Calculated results with some random noise added

According to approximate HSE06, Lu on Hf's site next to Lu on Hf's site in baddeleyite-type HfO2 (remark: the host may rearrange around Lu_Hf–Lu_Hf(0)) has a neutral complex dissociation energy of 1.54 eV.
At the approximate HSE06 level, the first-neighbour pair formed by B on the Ga sublattice and Cd occupying one Ga site in wurtzite GaN (space group P63mc) shows a complex binding energy with E_F at the valence band's top of 0.28 eV.
At the approximate HSE06 level, S on O's site next to interstitial Li in beta-Ga2O3 (space group C2/m) shows a binding energy for S_O(0) + Li_i(+1) → S_O–Li_i(+1) of -0.2 eV.
At the approximate HSE06 level, Be on Si's site next to Mg on Si's site in 4H-SiC shows a binding energy of the complex formed via Be_Si(0) + Mg_Si(0) → Be_Si–Mg_Si(0) of 0.55 eV.
At the approximate HSE06 level, the N_O-Y_Hf complex in hafnon, HfSiO4 (remark: the host may rearrange around N_O–Y_Hf(+1)) shows a binding energy for N_O(+2) + Y_Hf(-1) → N_O–Y_Hf(+1) of 1 eV.
At the approximate HSE06 level, the first-neighbour pair formed by As occupying one B site and the V_B defect in c-BAs shows a complex binding energy, As_B(+2) + v_B(-1) → As_B–v_B(+1) of 1.74 eV.
According to approximate HSE06, substitutional Y on the Zr site and Mg occupying one Hf site side by side in Hf0.5Zr0.5O2 in hafnia's polar orthorhombic form, with Hf and Zr in alternate (001) planes has a binding energy (positive if they attract) (Fermi level at mid-gap) of -0.44 eV.
At the approximate HSE06 level, zirconium at a silicon site beside substitutional sulfur on the oxygen sublattice in α-quartz SiO2 shows a stabilization energy of the pair in S_O(0) + Zr_Si(-1) → S_O–Zr_Si(-1) of 0.79 eV.
At the approximate HSE06 level, the first-neighbour pair formed by a vacancy left by a missing Al atom and C on the Al sublattice in α-Al2O3 (space group R-3c) (remark: C_Al–v_Al(-4) may not be converged; v_Al can rearrange into a lower defect) shows a stabilization energy of the pair in C_Al(-1) + v_Al(-3) → C_Al–v_Al(-4) of -0.08 eV.
According to approximate HSE06, the nearest-neighbour configuration of the N-on-S substitution and Re substituting for W in bulk 2H-WS2 (remark: the donor level of Re_W is probably too deep) has a charge-neutral pair binding energy of 1.19 eV.
At the approximate HSE06 level, substitutional boron on the germanium sublattice next to a P_Ge substitution in zinc-blende SiGe (space group F-43m) (an ordered alloy) shows a binding energy (positive if they attract) (B_Ge(-1) + P_Ge(+1) → B_Ge–P_Ge(0)) of 0.66 eV.
At the approximate HSE06 level, Mg substituting for Si in the first coordination shell of O on the N sublattice in β-Si3N4 (remark: the host may rearrange around O_N(0)) shows a binding energy, neutral complex from neutral partners of 5.45 eV.